Machine-learning estimates, not calculations

At the ML-HSE level, a pair made of a calcium-on-indium substitution and fluorine in an interstitial position in bixbyite In2O3 (No. 206) (remark: shallow levels aren't counted) shows an E(1-/2-) - E_VBM of 1.56 eV.